Output of a DFT surrogate for real and hypothetical materials.

Fm-3m Na2Se(111) on P42/mnm MgF2(100) by ML-r²SCAN+rVV10 with HSE06 band edges -> conduction offset (film less substrate) -0.4 eV
AlInP2 (112) [zincblende (110)] on KBr (100), coincidence cell 2 by ML-r²SCAN+rVV10 with HSE06 band edges -> conduction offset (film less substrate) -1.4 eV
AlN (10-10) on AlN (11-20), coincidence cell 2 by ML-r²SCAN+rVV10 with HSE06 band edges -> conduction offset (film less substrate) 0.1 eV
CdCl2 (0001) on MgPdF6 (0001) by ML-r²SCAN+rVV10 with HSE06 band edges -> conduction offset (film less substrate) 2.6 eV
BaMg2P2 (0001) on CdSiAs2 (101) by ML-r²SCAN+rVV10 with HSE06 band edges -> conduction offset (film less substrate) 0.1 eV
ZnTe (110) on AgScO2 (01-12) by ML-r²SCAN+rVV10 with HSE06 band edges -> conduction offset (film less substrate) 0.0 eV
cubic GeTe (100) on LiRhO2 (10-14) by ML-r²SCAN+rVV10 with HSE06 band edges -> conduction offset (film less substrate) -1.7 eV
CsF (110) on ScAl3C3 (0001) by ML-r²SCAN+rVV10 with HSE06 band edges -> conduction offset (film less substrate) 0.2 eV
InSe (0001) (P63/mmc) on In6WO12 (0001) by ML-r²SCAN+rVV10 with HSE06 band edges -> conduction offset (film less substrate) -0.6 eV
Fm-3m CdO(100) on F-43m SiC(100) by ML-r²SCAN+rVV10 with HSE06 band edges -> conduction offset (film less substrate) -2.3 eV
Sr3As4 (110) on BiOF (001) by ML-r²SCAN+rVV10 with HSE06 band edges -> conduction offset (film less substrate) 0.3 eV
Cu2SnS3 (010) on AgGaTe2 (110) by ML-r²SCAN+rVV10 with HSE06 band edges -> conduction offset (film less substrate) -0.4 eV
Ba2ZrO4 (001) on hexagonal CdS (11-20) by ML-r²SCAN+rVV10 with HSE06 band edges -> conduction offset (film less substrate) 1.9 eV
KAs (010) on cubic LaAlO3 (110) by ML-r²SCAN+rVV10 with HSE06 band edges -> conduction offset (film less substrate) 0.3 eV
TiS2 (0001) on trigonal GeO2 (10-11) by ML-r²SCAN+rVV10 with HSE06 band edges -> conduction offset (film less substrate) -1.3 eV
AgTcO4 (001) on V2O5 (001) by ML-r²SCAN+rVV10 with HSE06 band edges -> conduction offset (film less substrate) 1.2 eV
4H SiC (0001)A on PbS (110) by ML-r²SCAN+rVV10 with HSE06 band edges -> conduction offset (film less substrate) 1.7 eV
CdCl2 (0001) on CuGaSe2 (110) by ML-r²SCAN+rVV10 with HSE06 band edges -> conduction offset (film less substrate) 0.3 eV
CsCl (100) on AlInP2 (001) [zincblende (100)] by ML-r²SCAN+rVV10 with HSE06 band edges -> conduction offset (film less substrate) 1.3 eV
LaBO3 (100) on Ag2SO4 (001) by ML-r²SCAN+rVV10 with HSE06 band edges -> conduction offset (film less substrate) 2.9 eV
P63/mmc MoTe2(0001) on P63/mmc MoSe2(0001) by ML-r²SCAN+rVV10 with HSE06 band edges -> conduction offset (film less substrate) 0.0 eV
BAs (110) on TlF (100) by ML-r²SCAN+rVV10 with HSE06 band edges -> conduction offset (film less substrate) -1.0 eV
Mg2GeO4 (111) on AlInAs2 (100) [zincblende (110)] by ML-r²SCAN+rVV10 with HSE06 band edges -> conduction offset (film less substrate) 0.6 eV
I-4 Cu2ZnGeTe4(100) on F-43m InP(100), fit 2 by ML-r²SCAN+rVV10 with HSE06 band edges -> conduction offset (film less substrate) -0.2 eV